ML-r2SCAN gives orthorhombic Ti4CrC3 (Pbcm) a degree of transport spin polarisation of -1 %.